Estimates for ideal, clean interfaces

| Formula | Theory | Remark | Work of separation [J m⁻²] |
|---|---|---|---|
| Rh(001) on LaGaO3(010) (orthorhombic perovskite type) | ML-estimated r2SCAN+rVV10 | this method failed a lab check: a work of adhesion's change between two substrates | 2.4 |
| CsS(101) [Immm] grown on GdTaO4(001) [P2/c] | ML-estimated r2SCAN+rVV10 | - | 0.31 |
| SrTl(110) [Pm-3m] grown on Ba5Ta4O15(0001) [P-3m1] | ML-estimated r2SCAN+rVV10 | this method failed a lab check: work of separation | 0.73 |
| MnIr(110) [P4/mmm] grown on Nb3Sn(110) [Pm-3n] | ML-estimated r2SCAN+rVV10 | - | 4.67 |
| CoAl(110) on SiC(110) (zinc blende structure) | ML-estimated r2SCAN+rVV10 | this method failed its lab check | 3.05 |
| TaNi3(010) [Pmmn] grown on Pd3Sn(110) [Pm-3m] | ML-estimated r2SCAN+rVV10 | - | 4.32 |
| IrSi(101) [Pnma] grown on InGaO3(0001) [P63/mmc] | ML-estimated r2SCAN+rVV10 | this method failed a lab check: work of separation | 2.02 |
| Pd3Te2(021) [Cmcm] grown on CuAu(110) [P4/mmm] | ML-estimated r2SCAN+rVV10 | - | 2.06 |
| MgB2(0001) [P6/mmm] grown on OsP2(010) [Pnnm] | ML-estimated r2SCAN+rVV10 | this method failed a lab check: work of separation | 3.49 |
| Ti3InN(100) [Pm-3m] grown on Mo3Si(110) [Pm-3n] | ML-estimated r2SCAN+rVV10 | - | 4.15 |
| C2/m CuAl(11-2) on Pnnm RuSb2(010) | ML-estimated r2SCAN+rVV10 | this method failed a lab check: work of separation | 1.64 |
| Ba3TiS5(001) [I4/mcm] grown on GeO2(100) [P42/mnm] | ML-estimated r2SCAN+rVV10 | - | 0.89 |
| Sr(10-10) [P63/mmc] grown on GeO2(100) [P42/mnm] | ML-estimated r2SCAN+rVV10 | this method failed a lab check: work of separation | 2.41 |
| I4/mcm TiSb2(101) on I4/mcm Fe2B(101) | ML-estimated r2SCAN+rVV10 | - | 2.84 |
| LaRh(010) [Cmcm] grown on NiTe2(0001) [P-3m1] | ML-estimated r2SCAN+rVV10 | - | 1.43 |
| GaP(110) [F-43m] grown on La2O3(110) [Ia-3] | ML-estimated r2SCAN+rVV10 | - | 1.45 |